Machine-learning estimates, not calculations

monoclinic ZrO2, complex of C replacing a Zr atom and a K atom occupying a Zr site; ML-predicted HSE06 (remark: shallow levels aren't counted); E(+1/0) − E_VBM: 1.08 eV
wurtzite ZnO (P63mc), V_O-Cu_i pair; ML-estimated HSE06 (remark: shallow levels aren't counted); +4/+3 thermodynamic level (from VBM): 0.06 eV
rutile TiO2 (P42/mnm), interstitial C atom directly beside Mg at a site normally held by Ti; surrogate HSE06 (remark: shallow levels aren't counted); ε(0/-1) above the valence band maximum: 2.43 eV
sapphire (Al2O3), complex of N at an interstitial site and the Fe-on-Al substitution at nearest-neighbour separation; ML-HSE06 (remark: shallow levels aren't counted); +2/+1 ionization level above the VBM: 1.39 eV
diamond, extra Cr atom between lattice sites and a single O interstitial on neighbouring sites; estimated HSE06 (remark: shallow levels aren't counted); energy of the +1/0 transition above the valence band top: 2.67 eV
zinc-blende GaSb, Ca_Ga-Na_Ga complex; ML-HSE06 (remark: shallow levels aren't counted); -2/-3 ionization level above the VBM: 0.45 eV
wurtzite BeO, substitutional S on the O sublattice paired with a H atom at an interstitial site; ML-HSE06 (remark: shallow levels aren't counted); transition level above valence band (+1/-1): 5.68 eV
HfO2 (Pca21), complex of Ag on the Hf site and a Ti_Hf substitution; ML-estimated HSE06 (remark: shallow levels aren't counted); transition level above valence band (-4/-5): 5.7 eV
beta-Ga2O3 (C2/m), interstitial Ga adjacent to the Mn_Ga substitutional defect; ML-HSE06 (remark: shallow levels aren't counted); transition level for +4/+3 relative to the VBM: 0.38 eV
zinc-blende SiGe (F-43m), complex of F at a Ge site and In on the Ge site, an ordered alloy; estimated HSE06 (remark: shallow levels aren't counted); +2/+1 charge-state transition energy above the VBM: 0.38 eV
quartz (SiO2) (P3221), complex of substitutional scandium on the silicon sublattice and an oxygen atom at an interstitial site; ML-estimated HSE06 (remark: shallow levels aren't counted); transition level for -1/-2 relative to the VBM: 5.08 eV
fluorite CeO2, interstitial Be next to interstitial Cr; ML-predicted HSE06 (remark: shallow levels aren't counted); (+2/+1) level measured from the valence band maximum: 3 eV